Q: What does ML-DFT (r2SCAN) give for AlIrY₄ (space group F-43m)?
A: The predicted band gap E_g is 0.00 eV.

Task: estimate the ML-DFT (r2SCAN) result for SrCoNi3AgP2 (space group P3m1).
Answer: predicted band gap E_g 0.00 eV

Q: What does ML-rev-vdW-DF2 give for NaBr·H₂O (space group Pmma)?
A: The predicted band gap E_g is 4.09 eV.

Task: estimate the ML-r2SCAN+rVV10 result for Cs3VTe3Se (space group Pnma).
Answer: predicted band gap E_g 1.19 eV

Task: estimate the ML-r2SCAN+U result for Ni3NbO6 (space group C2/c).
Answer: predicted band gap E_g 0.73 eV

Task: estimate the ML-DFT (r2SCAN) result for PdLaBa₂O₆ (space group Fm-3m).
Answer: predicted band gap E_g 0.00 eV

Q: What does ML-r2SCAN+rVV10 give for La3Ac4Po8 (space group R-3m)?
A: The predicted band gap E_g is 0.00 eV.

Q: What does ML-DFT (r2SCAN) give for Pd₄Ga₃Sb₄ (space group Pmmm)?
A: The predicted band gap E_g is 0.00 eV.